These calculated values have been blurred a little, so none is exact

[approximate HSE06] hexagonal GaN, Be on Ga's site next to Ca on Ga's site: binding energy of the neutral pair = 1.59 eV
[approximate HSE06] ferroelectric orthorhombic HfO2, complex of lanthanum on the hafnium site and yttrium replacing a hafnium atom (remark: the host may rearrange around La_Hf–Y_Hf(+2); the host may rearrange around La_Hf(+1); the host may rearrange around Y_Hf(+1)): pair binding energy at total charge +2 = 0.64 eV
[approximate HSE06] HfZrO4 (Pc), Sr at a site normally held by Hf adjacent to the N_O substitutional defect, an ordered alloy (remark: the host may rearrange around N_O–Sr_Hf(+3)): ε(+3/+2) above the valence band maximum = 1.19 eV